| compound | symmetry | method | frequency ω of the strongest infrared-active mode [1/cm] |
|---|---|---|---|
| In4B6O15 | R3 | ML-r²SCAN | 1313 |
| FeAs2TeO8 | P-1 | ML-r2SCAN+U and HSE06 | 672 |
| Mg2HgZnTe4 | I-42m | ML-r2SCAN+rVV10 and r2SCAN | 255 |
| Cd3Sn3WO12 | P-1 | ML-r²SCAN | 398 |
| LaMo2O6 | P21 | ML-r2SCAN+U and HSE06 | 518 |
| V2ZnZr2F14 | P2/c | ML-r2SCAN and HSE06 | 473 |
| SrY3HfN5 | C2/m | ML-r²SCAN | 201 |
| Li2SrSnS4 | I-42m | ML-r2SCAN+rVV10 and r2SCAN | 329 |